Estimated by a model fitted to DFT

formula & theory & remark & interfacial work of separation [J/m²] \\
\hline
orthorhombic PdGe (111) with a rutile IrO2 (101) overlayer & ML-estimated r²SCAN+rVV10 & - & 2.28 \\
TiO2 (101) [I4_1/amd] with a cubic ScPt (110) overlayer & ML-estimated r²SCAN+rVV10 & this method failed a lab check: work of separation & 1.72 \\
hexagonal SrCuAs (11-20) with a bcc Li (111) overlayer & ML-estimated r²SCAN+rVV10 & this method failed a lab check: work of separation & 1.26 \\
Cccm SrGa2Te4(010) on Fm-3m HgF2(111) & ML-estimated r²SCAN+rVV10 & - & 1 \\
orthorhombic NiGe (001) with a bcc Nb (110) overlayer & ML-estimated r²SCAN+rVV10 & - & 3.57 \\
P-421c Pd4S(100) on Cmcm Y3Ge4(001) & ML-estimated r²SCAN+rVV10 & - & 3.59 \\
rhombohedral NaErS2 (0001) with a tetragonal Sn (110) overlayer & ML-estimated r²SCAN+rVV10 & this method failed a lab check: work of separation & 0.34 \\
tetragonal BaSe3 (100) with a cubic AlSb (111)B overlayer & ML-estimated r²SCAN+rVV10 & - & 1.12 \\
γ′-Cu3Al (001) with an orthorhombic V3B4 (112) overlayer & ML-estimated r²SCAN+rVV10 & - & 3.16 \\
Mg (0001)/ZrC (110) (rock salt type) & ML-estimated r²SCAN+rVV10 & this method has passed no lab check, and failed one on pairs that react & 2.72 \\
hexagonal Ti (0001) with a trigonal IrGe4 (0001) overlayer & ML-estimated r²SCAN+rVV10 & - & 4.02 \\
cubic YPd3 (111) with a hexagonal NbN (10-12) overlayer & ML-estimated r²SCAN+rVV10 & - & 3.26 \\
Pnnm Zr2Se(110) on Pnma GeS(001) & ML-estimated r²SCAN+rVV10 & this method failed a lab check: work of separation & 2.62 \\
cubic Na2S (110) with a SiC (110) [F-43m] overlayer & ML-estimated r²SCAN+rVV10 & - & 1.03 \\
orthorhombic ScAlN2 (100) [wurtzite (11-20)] with a rhombohedral PdCoO2 (01-15) overlayer & ML-estimated r²SCAN+rVV10 & this method failed a lab check: work of separation & 2.21 \\
orthorhombic CoGe2 (110) with an orthorhombic Cu2SnTe3 (010) overlayer & ML-estimated r²SCAN+rVV10 & - & 1.59 \\
hexagonal HfB2 (11-20) with an orthorhombic PdGe (101) overlayer & ML-estimated r²SCAN+rVV10 & - & 3.2 \\
hexagonal Mo2GaC (0001) with a tetragonal TiGa3 (112) overlayer & ML-estimated r²SCAN+rVV10 & - & 4.26 \\
P63/mcm Sc5Ge3(10-10) on P4/mmm TiAl(110) & ML-estimated r²SCAN+rVV10 & - & 2.62 \\
tetragonal PtS (101) with a hexagonal TiSe (10-10) overlayer & ML-estimated r²SCAN+rVV10 & this method failed a lab check: work of separation & 1.73 \\
cubic CdSe (110) with a zinc-blende ZnTe (110) overlayer & ML-estimated r²SCAN+rVV10 & - & 0.95 \\
rock-salt LiF (100) with a tetragonal ZnGa2Se4 (001) overlayer & ML-estimated r²SCAN+rVV10 & - & 0.39 \\
cubic KBr (110) with a cubic SrTiO3 (110) overlayer & ML-estimated r²SCAN+rVV10 & - & 0.51 \\
tetragonal TiGa3 (112) with a hexagonal NiAs (10-10) overlayer & ML-estimated r²SCAN+rVV10 & - & 1.88 \\